Calculated results with some random noise added

Calculations on the nearest-neighbour configuration of the C-on-O substitution and the Ti-on-Hf substitution in ferroelectric orthorhombic HfO2 with approximate HSE06 (remark: the host may rearrange around C_O–Ti_Hf(+6); C_O–Ti_Hf(+6) may not be converged; the host may rearrange around C_O(+6); C_O(+6) may not be converged) yield a pair binding energy at total charge +6 of 1.4 eV. With approximate HSE06, we obtain for a single Al atom replacing Zr directly beside one Y atom in place of a host Zr atom in HfZrO4 (space group Pc) (an ordered alloy) a stabilization energy of the pair in Al_Zr(0) + Y_Zr(0) → Al_Zr–Y_Zr(0) of 1.21 eV. Calculations on a complex of the C_B substitutional defect and one Si atom in place of a host B atom at nearest-neighbour separation in hexagonal BN with approximate HSE06 yield a binding energy (Fermi level at the conduction band's bottom) of -0.01 eV. With approximate HSE06, we obtain for a complex of P substituting for Si and a single F atom replacing O at nearest-neighbour separation in zircon, ZrSiO4 (remark: some electrons of F_O–P_Si(-4) may be the host's own) a ε(0/-4) measured down from the conduction band edge of 0.51 eV.